Formula & Symmetry & Case & Method & Remark & Transition level above valence band (0/-1) [eV] \\
\hline
ZnSc2O4 spinel & - & Mg atom occupying a Sc lattice site (MgSc) & ML-r2SCAN with HSE06 band edges & further charges may be stable & 0.81 \\
potassium chromium zirconium sulfide (KCrZrS4) & P2/m & Sr atom occupying a Zr lattice site (SrZr) & ML-r2SCAN with HSE06 band edges & further charges may be stable & 0.34 \\
Ca4Zn4PN3F4 & P4/nmm & vacant Ca site (VCa) & ML-r2SCAN with HSE06 band edges & further charges may be stable & 0.05 \\
PtAs2O6 & Pmna & vacant O site (VO) & ML-HSE06 hybrid DFT & further charges may be stable & 2.43 \\
MgSn2O2(PO4)2 & Fdd2 & N atom occupying an O lattice site (NO) & ML-HSE06 hybrid DFT & further charges may be stable & 2.28 \\
barium zirconium titanium oxide (Ba2Zr2TiO8) & Cm & Al atom occupying a Ti lattice site (AlTi) & ML-HSE06 hybrid DFT & further charges may be stable & 0.95 \\
BaCdBiF & P4/nmm & Ba vacancy & ML-HSE06 hybrid DFT & further charges may be stable & 0.00 \\
Al2O(P2O7) & Imm2 & native O interstitial (O_i) & ML-r2SCAN with HSE06 band edges & further charges may be stable & 3.57 \\
ScMgPO & R-3m & Dy on Sc's site & ML-r2SCAN with HSE06 band edges & further charges may be stable; 4f levels left out & 1.74 \\
silver indium gallium telluride (Ag2InGaTe4) & I-4 & vacant Te site (VTe) & ML-r2SCAN with HSE06 band edges & further charges may be stable & 0.76 \\
ErCuS2 & Pnma & Mg on Er's site & ML-DD-RSH-CAM & further charges may be stable; 4f levels left out & 0.31 \\
MgSnAsP & I212121 & Li atom occupying a Mg lattice site (LiMg) & ML-r2SCAN+rVV10 with HSE06 band edges & further charges may be stable & 0.05 \\